Estimates for ideal, clean interfaces

Compound & Method & Remark & Work of separation per unit area [J/m2] \\
\hline
zinc tungstate (010)/Li2PdO2(011) interface & estimated r²SCAN+rVV10 & - & 0.88 \\
chromium(100)/strontium(0001) interface & estimated r²SCAN+rVV10 & - & 1.44 \\
TiTc(100)/rhombohedral alumina(01-12) interface & estimated r²SCAN+rVV10 & this method failed a lab check: work of separation & 1.59 \\
Cmc21 Gd3GaO6(110) on Pnma GeS(100) & estimated r²SCAN+rVV10 & - & 0.46 \\
lanthanum hexaboride (111)/lanthanum indate (110) interface & estimated r²SCAN+rVV10 & this method failed a lab check: work of separation & 1.78 \\
dinickel germanide (100)/Pd20Te7(11-20) interface & estimated r²SCAN+rVV10 & - & 2.55 \\
PtSn(10-11)/Sr2Nb5O9(001) interface & estimated r²SCAN+rVV10 & - & 1.67 \\
Fm-3m Al(100) on I4/mcm Ni2B(101) & estimated r²SCAN+rVV10 & - & 3.98 \\
P4/mmm CuAu(001) on Pa-3 PdAs2(110) & estimated r²SCAN+rVV10 & - & 2.48 \\
Pnma ZrGe(110) on R-3m Y2C(10-14) & estimated r²SCAN+rVV10 & - & 1.97 \\
P-3m1 PtSe2(0001) on Pnnm Pd2B(010) & estimated r²SCAN+rVV10 & - & 1.17 \\
iridium(111)/palladium silicide (0001) interface & estimated r²SCAN+rVV10 & - & 4.01 \\
potassium sulfate (001)/cubic zinc sulfide (110) interface & estimated r²SCAN+rVV10 & - & 0.28 \\
calcium hydride (100)/silver thiophosphate (100) interface & estimated r²SCAN+rVV10 & - & 0.96 \\
Pt2B(10-10)/tungsten mononitride (10-10) interface & estimated r²SCAN+rVV10 & - & 1.81 \\
TiIr3(111)/calcium(100) interface & estimated r²SCAN+rVV10 & - & 2.64 \\